Approximate values: calculated results with some random noise added.

[approximate HSE06 with spin–orbit coupling] The change in electron Schottky barrier height for a-Ti0.50(Si,Ge)0.50/Si0.5Ge0.5 interface model 22 with Sb_Ge in plane 4 (site 3, first shell of 2 Ge and 2 Si) is -0.6 eV.
For reference, the approximate r2SCAN (VASP, unrelaxed) change in electron Schottky barrier height for the Se_Si defect coordinated to 2 Ti and 3 Si at site 2 in plane 1 of Si/a-Ti0.50Si0.50 junction sample 13 is about -0.35 eV.
For the change in electron Schottky barrier height for B for Si in plane 3 (site 2, with 4 Si as neighbours) at a contact of amorphous Ti0.50Si0.50 on Si, sample 26, the approximate r2SCAN (VASP, relaxed) value is 0.2 eV.
Note that the approximate HSE06 with spin–orbit coupling change in electron Schottky barrier height for the B-doped a-Ti0.50Si0.50/Si contact (sample 1, dopant on Si site 4 in plane 4, with 4 Si neighbors) is about 0.74 eV.
Question: For the amorphous Pt0.50Si0.50 contact to Si with Sb substituted for Si at film site 1 (neighbours: 4 Pt, sample 2), what is the change in electron Schottky barrier height in approximate r2SCAN (VASP, relaxed)? Answer: about -0.1 eV.
Property: change in electron Schottky barrier height; system: In for Si in plane 4 (site 4, with 4 Si as neighbours) at a contact of amorphous Ti0.50Si0.50 on Si, sample 2; approximate r2SCAN (VASP, relaxed) value: 0.45 eV.
The short answer is that the approximate HSE06 (VASP, unrelaxed) change in electron Schottky barrier height for the boron dopant replacing silicon at site 1 of atomic plane 3 (coordinated by 4 Si) at the interface between silicon and amorphous Ti0.50Si0.50, wide sample 1 is 0.22 eV.
Method: approximate r2SCAN (VASP, relaxed); property: change in electron Schottky barrier height; structure: the In-doped a-Ti0.50Si0.50/Si contact (sample 17, dopant on Si site 1 in plane 2, with 4 Si neighbors); value: about 0.0 eV.
This section concerns an amorphous Ti0.50(Si,Ge)0.50 contact to Si0.5Ge0.5 (sample 13) with one Ge atom in the film (site 1, coordinated to 5 Ti and 1 Ge) replaced by Al, whose change in electron Schottky barrier height in approximate HSE06 with spin–orbit coupling is about -0.1 eV.
Turning to the Ga-doped a-Ti0.50(Si,Ge)0.50/Si0.5Ge0.5 contact (sample 9, dopant on Ge site 4 in plane 1, next to 3 Ti, 2 Ge and 1 Si), the approximate r2SCAN (VASP, relaxed) change in electron Schottky barrier height amounts to about 0.2 eV.
For the arsenic dopant replacing silicon at site 6 of atomic plane 4 (coordinated by 4 Si) at the interface between silicon and amorphous Ti0.50Si0.50, wide sample 6, the approximate r2SCAN (VASP, relaxed, k points: 3) change in electron Schottky barrier height is about -0.23 eV.
For Sn for Si in plane 3 (site 1, with 4 Si as neighbours) at a contact of amorphous Ti0.50Si0.50 on Si, sample 17, the change in electron Schottky barrier height at the approximate HSE06 with spin–orbit coupling level of theory is about -0.06 eV.
Turning to the Al-doped a-Ti0.33(Si,Ge)0.67/Si0.5Ge0.5 contact (sample 4, dopant on Ge site 4 in plane 3, next to 1 Ti, 1 Ge and 3 Si), the approximate HSE06 with spin–orbit coupling change in electron Schottky barrier height amounts to about 0.6 eV.
In the case of In in a void on the film side of the a-Ti0.50Si0.50/Si interface (sample 25, site 3, coordinated by 3 Ti and 8 Si), the change in electron Schottky barrier height from approximate r2SCAN (VASP, relaxed, spin orbit: False) is about 0.20 eV.
The approximate r2SCAN (VASP, relaxed, k points: 3, spin orbit: False) data give the change in electron Schottky barrier height for Sb substituting for Ge in plane 4 (site 6, 2 Ge and 2 Si neighbors) at the a-Ti0.50(Si,Ge)0.50/Si0.5Ge0.5 interface, wide sample 6 as about -0.37 eV.
